Estimates, from a fitted model

For each compound: ML-estimated point of fusion [K]; ML-estimated bulk modulus [GPa]; ML-estimated atomic volume Ω [Å³/atom]; ML-estimated thermal conductivity [W/mK]
CrSiAu 1300 128 15.18 8.1
sodium neodymium chloride (Na3NdCl6) 850 22.0 25.8 0.99
Eu2H3F [P-3m1] 1200 42.2 14.18 3.67
Lu3Ga5O12 2100 183 11.35 7.4
MoCuSnTiO7 1400 155 11.33 2.63
CrAgAs2Se6 [P2/c] 870 33.0 23.3 0.95
Pd3As2Se2 890 77 18.79 9.8
Tl2Rh intermetallic 900 75 21.3 17.2
K3TbOs3Cl18 620 14.3 26.9 0.86
WBr4O 520 15.8 27.3 1.00
CuSbAs2Se6 690 29.1 24.8 1.04
Ga2Cl 530 24.2 23.4 4.81
AlV 1800 134 14.58 43.7
V9Co intermetallic 1800 177 13.45 25.6
Cu8Ta intermetallic 1300 151 12.50 48.2
potassium rubidium cerium bromide (K2Rb3CeBr8) 870 14.3 38.8 0.63
Lu26Nb8In9 1600 72 25.0 7.8
Tb2SbO2 1900 75 19.67 14.0
Ho26Ru8Pb9 intermetallic 1500 71 25.2 3.33
potassium cerium bromide (K3CeBr6) 910 15.3 36.9 0.74
rubidium indium bromide (RbInBr4) 640 10.4 36.9 0.58
TaIr6Ge [P4/mmm] 2300 312 14.45 15.2
K2MnGeTe2S2 980 22.5 29.7 0.93
B3Os7 2300 403 11.58 17.4
zinc manganese sulfide (ZnMn2S8) 920 37.8 20.9 2.19
Rb2RhI5 720 11.9 39.6 0.53
Te3SiGe [P2_1/c] 750 23.6 30.5 1.08
In6I4O2 690 22.6 30.5 0.82
sodium tin oxide (Na8SnO6) 1400 60 13.44 3.97
AsPbSe3 [P2_1/c] 820 32.6 26.2 0.64
dipotassium tetrasulfide 630 16.0 27.5 1.28
zinc metaborate 1600 195 8.74 13.6